ML-r²SCAN+rVV10 with HSE06 band edges gives O on the Ge site (OGe) in Ge4SeO3 in No. 2 (in the growth that favours it most) (remark: further charges may be stable) a formation energy at the VBM for charge state 0 of 2.7 eV.
ML-r²SCAN+U+rVV10 gives CrCl3 in No. 148 a phonon cut-off frequency ν_max of 389 cm-1.
ML-r²SCAN gives K4Rb4Ga5H15 in Cm a Debye temperature of 225 K.
ML-r²SCAN gives Al2Ni2P2IrPd2 in P21/m a mean acoustic wave velocity of 3.0 km/s.
ML-r²SCAN+U gives V5Mo2O19 in No. 6 a predicted smallest valence-to-conduction band separation at the same k-point of 1.0 eV.
ML-r²SCAN gives Y7Mg3Zn3Co2Au3 in No. 216 a Poisson's ratio (μ) of 0.32.
ML-r²SCAN predicts that MnPtB in P63/mmc has a stiffness coefficient c33 of 279 GPa.
ML-r²SCAN gives Ge2IrO6 in P21/c a mean acoustic wave velocity of 4.1 km/s.
ML-r²SCAN+rVV10 with HSE06 band edges gives an I4/mcm strontium disulfide (112)/P4_2/mnm iron trigallide (001) junction a conduction band offset Ec(SrS2) − Ec(FeGa3) of 0.9 eV.
ML-r²SCAN gives MnNiCu in No. 44 an imaginary part of the dielectric constant due to interband transitions at 2 eV of 20.
ML-r²SCAN+rVV10 predicts that P6_3/mmc cobalt (0001) covered by Immm V3B4 (110) has a contact potential of -0.1 eV.
ML-r²SCAN shifted to the HSE06 gap predicts that Sr2MnV3O11 in No. 186 has a direct absorption coefficient at 589 nm of 0 per μm.
ML-r²SCAN+rVV10 gives Tl3SbO2S2 in No. 42 a cohesive energy per atom with spin-orbit coupling (SOC) of 3.2 eV/atom.
ML-r²SCAN+U shifted to the HSE06 gap gives NiSnSi2O7 in R-3 a double refraction for 589 nm light of 0.03.
ML-r²SCAN predicts that YMg3Rh in No. 63 has a 550 nm reflectance of 60 %.
ML-r²SCAN predicts that Ba2Sr3Ti5Sn in No. 187 has a 450 nm reflectance of 48 %.
ML-r²SCAN+rVV10 gives P4_2/mnm magnesium antimonate (100) covered by P6/mmm scandium diboride (11-20) an interface dipole of -2.4 eV.
ML-r²SCAN+U gives ZnLuCrO4 in No. 2 a molecular-field ordering temperature of 41 K.
ML-r²SCAN gives La5Ni2Bi in No. 140 an unscreened intraband plasma energy of 2.0 eV.
ML-r²SCAN gives PdRh3Ge4 in No. 6 a lightness (L*) of 77.
ML-r²SCAN+rVV10 predicts that CdGaSb2 in I-42d has an E_coh of 2.5 eV/atom.
ML-r²SCAN predicts that TiCo3Ga2 in P-3m1 has a ρλ product along the least favorable axis of 44 ×10⁻¹⁶ Ω m².
ML-r²SCAN gives LuZn2 in P63/mmc a reflectance trough wavelength of 430 nm.
ML-r²SCAN gives CuInSn in No. 131 a Q_LSP (−ε′/ε″) at 633 nm of 0.9.